According to ML-HSE06, As0.49Te0.51 glass (remark: a learned potential made the glass) has a predicted bandgap without tail states of 1.35 eV.